Surrogate-model predictions

| Compound | Space group | System | Method | Remark | Result |
|---|---|---|---|---|---|
| monoclinic HfO2 | - | first-neighbour pair formed by the Nb_Hf substitutional defect and Se substituting for O | surrogate HSE06 | - | binding energy (positive if they attract) (Nb_Hf(+1) + Se_O(+4) → Nb_Hf–Se_O(+5)) -0.62 eV |
| bixbyite In2O3 | Ia-3 | interstitial Be next to interstitial F | surrogate HSE06 | shallow levels aren't counted | ε(+2/+1) referenced to the valence band edge 0.1 eV |